Machine-learning estimates, not calculations

estimated r2SCAN+rVV10 gives a hexagonal TaS2(0001)/cubic PaN(111) junction a work of separation per unit area of 3.2 J m⁻².

estimated r2SCAN+rVV10 gives a cubic Nb(110)/hexagonal MgTe(11-20) junction (remark: this method failed a lab check: work of separation) a work of separation per unit area of 1.5 J m⁻².

estimated r2SCAN+rVV10 predicts that P63/mmc Co(0001) on I4/mcm Ir3Si(001) has a work of separation per unit area of 4.7 J m⁻².

estimated r2SCAN+rVV10 predicts that a tetragonal CuAl2(110)/hexagonal ScB2(0001) junction has a work of separation per unit area of 4 J m⁻².